Values estimated by a neural network for known or invented materials.

Calculations on the P2 Sr1 Zn2 (10-11) surface (P-3m1) with ML-r2SCAN yield an estimated band gap energy at the crystal face of 1.07 eV. With ML-r2SCAN, we obtain for the Ca3 Mg1 O8 Ti2 (001) surface (P2_1/c) an estimated band gap energy at the crystal face of 3.89 eV. Calculations on the Be1 Ga2 O4 (110) surface (P4_122) with ML-r2SCAN yield an estimated band gap energy at the crystal face of 3.50 eV. With ML-r2SCAN+rVV10, we obtain for the (010) surface of Ba10TiAl3As11 (Cmce) an estimated band gap energy at the crystal face of 0.87 eV. With ML-r2SCAN, we obtain for the Al1 H9 La2 (10-10) surface (P6_3cm) an estimated band gap energy at the crystal face of 2.58 eV. With ML-r2SCAN, we obtain for the (010) surface of sodium tantalate (NaTaO3) (Cmcm) an estimated band gap energy at the crystal face of 2.88 eV. Calculations on the Ba1 Fe1 Ge2 O6 (010) surface (C2/c) with ML-r2SCAN+U yield an estimated band gap energy at the crystal face of 1.57 eV. Calculations on the Be1 S2 Sr1 (101) surface (Pnma) with ML-r2SCAN+rVV10 yield an estimated band gap energy at the crystal face of 2.58 eV. Calculations on the (12-32) surface of Ba3TmInS6 (R-3c) with ML-r2SCAN+rVV10 (remark: 4f levels left out) yield an estimated band gap energy at the crystal face of 2.09 eV. Calculations on the Ca2 O7 Sn2 Zn1 (100) surface (P2_1/c) with ML-r2SCAN yield an estimated band gap energy at the crystal face of 2.39 eV. Calculations on the (101) surface of K5S2I (I4/mcm) with ML-r2SCAN+rVV10 yield an estimated band gap energy at the crystal face of 2.00 eV. With ML-r2SCAN, we obtain for the (001) surface of Y2S3 (Fddd) an estimated band gap energy at the crystal face of 1.99 eV.